Machine-learning estimates, not calculations

{"formula": "TiB(101) deposited on CuAl2(101)", "xc": "estimated r²SCAN+rVV10", "work of separation [J/m²]": 4.19}
{"formula": "HoRh(110) deposited on Sb2AsS2(20-1)", "xc": "estimated r²SCAN+rVV10", "remark": "this method failed a lab check: work of separation", "work of separation [J/m²]": 1.95}
{"formula": "HfPdSn(100) deposited on DyNiSb(100)", "xc": "estimated r²SCAN+rVV10", "work of separation [J/m²]": 3.13}
{"formula": "P4/mmm CoPt(001) on P63/mmc PtSb(10-10)", "xc": "estimated r²SCAN+rVV10", "work of separation [J/m²]": 2.7}
{"formula": "KF(100) deposited on cubic C(110)", "xc": "estimated r²SCAN+rVV10", "work of separation [J/m²]": 0.31}
{"formula": "Cu3Sn(100) deposited on NdCd(111)", "xc": "estimated r²SCAN+rVV10", "work of separation [J/m²]": 2.06}
{"formula": "Im-3m V(100) on P63/mmc Mg(10-10)", "xc": "estimated r²SCAN+rVV10", "work of separation [J/m²]": 2.26}
{"formula": "BeS(100) deposited on In2S3(001)", "xc": "estimated r²SCAN+rVV10", "work of separation [J/m²]": 0.54}
{"formula": "I4/mcm Mo2B(101) on C2/m AlNbO4(20-1)", "xc": "estimated r²SCAN+rVV10", "remark": "this method failed a lab check: work of separation", "work of separation [J/m²]": 1.27}
{"formula": "Os(0001)–Sn-terminated CaSnO3(010) interface", "xc": "estimated r²SCAN+rVV10", "remark": "this method failed a lab check: a work of adhesion's change between two substrates", "work of separation [J/m²]": 2.17}
{"formula": "Ag3Sn(100) deposited on SrCaGe(100)", "xc": "estimated r²SCAN+rVV10", "remark": "this method failed a lab check: work of separation", "work of separation [J/m²]": 1.11}
{"formula": "MoP(0001) deposited on AlAsO4(0001)", "xc": "estimated r²SCAN+rVV10", "remark": "this method failed a lab check: work of separation", "work of separation [J/m²]": 2.69}